# Output of a DFT surrogate for real and hypothetical materials (not calculations)

ML-HSE06 + SOC run on Al0.75In0.25Sb/In0.4375Al0.5625As0.4375P0.5625 heterojunction, (001) orientation, at the in-plane lattice constant of GaAs (remark: this method failed a lab check) finished: conduction band discontinuity ΔEc (positive if higher in the second layer) = 0.27 eV
ML-HSE06 + SOC run on Al0.125Ga0.875As0.75Sb0.25/Ge0.5625Si0.4375 heterojunction, (001) orientation, at the in-plane lattice constant of Si0.75Ge0.25 (remark: this method failed a lab check) finished: conduction band discontinuity ΔEc (positive if higher in the second layer) = -0.17 eV
ML-HSE06 + SOC run on GaAs/In0.875Ga0.125As0.9375P0.0625 on In0.375Al0.625As(001) (remark: this method failed a lab check) finished: conduction band discontinuity ΔEc (positive if higher in the second layer) = -0.41 eV
ML-HSE06 + SOC run on In0.625Ga0.375As0.6875P0.3125/InP0.5625As0.4375 heterojunction, (001) orientation, at the in-plane lattice constant of InP (remark: this method failed a lab check) finished: conduction band discontinuity ΔEc (positive if higher in the second layer) = 0.02 eV
ML-HSE06 + SOC run on In0.25Al0.4375Ga0.3125N/Ga0.875In0.125N heterojunction, (10−10) orientation, at the in-plane lattice constant of GaN (remark: this method failed a lab check) finished: conduction band discontinuity ΔEc (positive if higher in the second layer) = -0.13 eV
ML-HSE06 + SOC run on AlSb/InSb0.125P0.875 heterojunction, (110) orientation, at the in-plane lattice constant of AlSb (remark: this method failed a lab check) finished: conduction band discontinuity ΔEc (positive if higher in the second layer) = -1.29 eV
ML-HSE06 + SOC run on GaAs/Ga0.3125In0.6875As heterojunction, (001) orientation, at the in-plane lattice constant of GaSb (remark: this method failed a lab check) finished: conduction band discontinuity ΔEc (positive if higher in the second layer) = -0.17 eV
ML-HSE06 + SOC run on Ga0.5Al0.5N/In0.0625Al0.625Ga0.3125N heterojunction, (0001) orientation, at the in-plane lattice constant of GaN (remark: this method failed a lab check) finished: conduction band discontinuity ΔEc (positive if higher in the second layer) = -0.06 eV
ML-HSE06 + SOC run on Al0.25Ga0.75As/ZnS0.25Se0.75 on GaAs(001) (remark: this method failed a lab check) finished: conduction band discontinuity ΔEc (positive if higher in the second layer) = -0.11 eV
ML-HSE06 + SOC run on InP0.875Sb0.125/In0.6875Ga0.3125P on ZnTe(001) (remark: this method failed a lab check) finished: conduction band discontinuity ΔEc (positive if higher in the second layer) = 0.13 eV
ML-HSE06 + SOC run on Cd0.3125Zn0.6875Se/ZnSe heterojunction, (001) orientation, at the in-plane lattice constant of Zn0.75Cd0.25Se (remark: this method failed a lab check) finished: conduction band discontinuity ΔEc (positive if higher in the second layer) = 0.30 eV
ML-HSE06 + SOC run on Al0.875Ga0.125P0.5625Sb0.4375/Ge heterojunction, (110) orientation, at the in-plane lattice constant of GaAs (remark: this method failed a lab check) finished: conduction band discontinuity ΔEc (positive if higher in the second layer) = 0.23 eV
ML-HSE06 + SOC run on Al0.875In0.125N/GaN heterojunction, (0001) orientation, at the in-plane lattice constant of In0.125Ga0.875N (remark: this method failed a lab check) finished: conduction band discontinuity ΔEc (positive if higher in the second layer) = -0.67 eV
ML-HSE06 + SOC run on In0.875Ga0.125As/MgS on AlAs0.25Sb0.75(001) (remark: this method failed a lab check) finished: conduction band discontinuity ΔEc (positive if higher in the second layer) = 1.38 eV
ML-HSE06 + SOC run on Al0.0625In0.9375P/In0.9375Al0.0625As0.5Sb0.5 heterojunction, (001) orientation, at the in-plane lattice constant of AlAs0.25Sb0.75 (remark: this method failed a lab check) finished: conduction band discontinuity ΔEc (positive if higher in the second layer) = -0.15 eV
ML-HSE06 + SOC run on Ge0.71875Sn0.28125/Si0.15625Ge0.8125Sn0.03125 heterojunction, (001) orientation, at the in-plane lattice constant of GaAs (remark: this method failed a lab check) finished: conduction band discontinuity ΔEc (positive if higher in the second layer) = 0.17 eV